Rough figures, taken from calculations and perturbed at random.

Property: electron barrier height shift; system: As-doped a-Ti0.50Si0.50/Si contact sample 14 (dopant on Si site 3, layer 1, coordination: 4 Ti + 2 Si); approximate r2SCAN (VASP, unrelaxed) value: -0.1 eV.
[approximate HSE06+SOC] The electron barrier height shift for Sn_Si in the film at the a-Ti0.50Si0.50/Si interface (sample 15, site 7, neighbors: 7 Ti, 1 Si) is -0.02 eV.
Q: What is the approximate HSE06+SOC electron barrier height shift for sample 22 of the a-Ti0.50(Si,Ge)0.50/Si0.5Ge0.5 contact stack with Se in place of Ge in the film (site 1, coordination shell of 4 Ti, 2 Ge and 1 Si)? A: 0.09 eV.
[approximate HSE06+SOC] The electron barrier height shift for In substituting for Ge in plane 4 (site 3, 1 Ge and 3 Si neighbors) at the a-Ti0.50(Si,Ge)0.50/Si0.5Ge0.5 interface, sample 4 is about 0.50 eV.
The approximate r2SCAN (Ansatz, on VASP's structure) electron barrier height shift for substitutional S on Si site 4 (4 Si neighbours) in plane 5 of the a-Ti0.50(Si,Ge)0.50/Si0.5Ge0.5 interface (wide sample 5) is -0.45 eV.
At the approximate HSE06+SOC level, the electron barrier height shift for Se-doped a-Ti0.50Si0.50/Si contact sample 23 (dopant on Si site 4, layer 2, coordination: 2 Ti + 3 Si) is about -0.30 eV.
The electron barrier height shift that approximate r2SCAN (VASP, unrelaxed, k points: 3) assigns to the Al impurity occupying Si site 1 in layer 3 of an amorphous Ti0.50(Si,Ge)0.50 contact to Si0.5Ge0.5 (1 Ge and 3 Si neighbors, wide sample 3) is 0.1 eV.
The approximate r2SCAN (VASP, relaxed) prediction for the electron barrier height shift of the phosphorus dopant replacing silicon at site 1 of atomic plane 4 (coordinated by 4 Si) at the interface between silicon and amorphous Co0.50Si0.50, sample 3 is -0.9 eV.
If approximate r2SCAN (Ansatz, on VASP's structure, k points: 4) is used for the arsenic dopant replacing silicon at site 4 of atomic plane 3 (coordinated by 4 Si) at the interface between silicon and amorphous Ti0.50Si0.50, sample 15, the resulting electron barrier height shift is -0.46 eV.
